Approximate values: calculated results with some random noise added.

Our approximate r2SCAN meta-GGA estimate of the vacancy formation energy for vacancy-assisted diffusion of substitutional Nb on Ti sites in titanium (P63/mmc, hcp) is about 2.54 eV.
The vacancy formation energy for vacancy-assisted diffusion of substitutional W on Ta sites in elemental tantalum (Im-3m, bcc), according to approximate r2SCAN meta-GGA, is about 2.79 eV.
For Ag migration by the vacancy mechanism in Rh (Fm-3m, fcc, on Rh's site, paired with a vacancy of Rh), the vacancy formation energy expected from approximate r2SCAN meta-GGA is about 1.6 eV.
Here the vacancy formation energy for vacancy-assisted diffusion of substitutional Co on Au sites in gold (Fm-3m, fcc) is given by approximate r2SCAN meta-GGA as about 0.33 eV.
Question: For vacancy-assisted diffusion of substitutional Co on Ni sites in nickel (Fm-3m, fcc), what is the vacancy formation energy in approximate r2SCAN meta-GGA? Answer: 1.14 eV.
Here the vacancy formation energy for vacancy-assisted diffusion of substitutional Mo on W sites in wolfram (Im-3m, bcc) is given by approximate r2SCAN meta-GGA as 3.6 eV.
Question: For vacancy-assisted diffusion of substitutional Cr on Pt sites in platinum (Fm-3m, fcc) (remark: In r2SCAN the guest polarises the host, so that the supercell has 14 Bohr magnetons at the lowest form, and 8 at the saddle), what is the vacancy formation energy in approximate r2SCAN meta-GGA? Answer: about 0.3 eV.
For reference, the approximate r2SCAN meta-GGA vacancy formation energy for vacancy-assisted diffusion of substitutional Mn on Cu sites in copper (Fm-3m, fcc) is about 1.0 eV.
The table lists the approximate r2SCAN meta-GGA vacancy formation energy for vanadium migration by the vacancy mechanism in Ni (Fm-3m, fcc, on Ni's site, paired with a vacancy of Ni) as about 1.8 eV.
Going by approximate r2SCAN meta-GGA, the vacancy formation energy for vacancy-assisted diffusion of substitutional Sn on Ti sites in titanium (P63/mmc, hcp) should be 2.79 eV.
For Ag migration by the vacancy mechanism in Al (Fm-3m, fcc, on Al's site, paired with a vacancy of Al), the vacancy formation energy at the approximate r2SCAN meta-GGA level of theory is about 1.2 eV.
Using approximate r2SCAN meta-GGA, we find that the vacancy formation energy for Au migration by the vacancy mechanism in Ir (Fm-3m, fcc, on Ir's site, paired with a vacancy of Ir) is 1.38 eV.
